Estimates for ideal, clean interfaces

Calculations on a trigonal BaZnO2(10-10)/trigonal Te(10-10) stack with ML-estimated r2SCAN+rVV10 yield an interfacial work of separation of 0.67 J m-2.

Calculations on a cubic TaN(100)/rock-salt NaI(110) stack with ML-estimated r2SCAN+rVV10 (remark: this method failed a lab check: work of separation) yield an interfacial work of separation of 0.44 J m-2.

With ML-estimated r2SCAN+rVV10, we obtain for a fcc Al(111)/ZrSi2-type HfGe2(001) stack an interfacial work of separation of 1.91 J m-2.

Calculations on an anti-ThCr2Si2-type Gd2BiO2(001)/cubic K2O(111) stack with ML-estimated r2SCAN+rVV10 (remark: this method failed a lab check: work of separation) yield an interfacial work of separation of 2.01 J m-2.

Calculations on an orthorhombic V3B4(001)/cubic LaSn3(100) stack with ML-estimated r2SCAN+rVV10 yield an interfacial work of separation of 3.26 J m-2.

With ML-estimated r2SCAN+rVV10, we obtain for P4/mmm CuAu(001) on C2/m Ga2O3(100) (remark: this method failed a lab check: work of separation) an interfacial work of separation of 1.45 J m-2.

Calculations on a hcp Os(10-11)/cubic LiZn(111) stack with ML-estimated r2SCAN+rVV10 yield an interfacial work of separation of 3.63 J m-2.

With ML-estimated r2SCAN+rVV10, we obtain for P6/mmm SrAg5(11-21) on Pmmn Cu3Sn(100) an interfacial work of separation of 2.04 J m-2.